Estimated by a model fitted to DFT

We ran surrogate r2SCAN on Ni migration by the interstitial mechanism in GaP (F-43m) (zinc-blende, charge +1) and found that its migration barrier is 0.38 eV.
When vacancy-assisted diffusion of substitutional Se on O sites in trigonal GeO2 (P3_121, No. 152) (α-quartz, q = 0) is calculated with surrogate r2SCAN, the migration barrier is 3.48 eV.
When Mg hopping between interstitial positions in cubic SiC (F-43m, No. 216) (3C, q = +2) is calculated with surrogate HSE06, the migration barrier is 2.46 eV.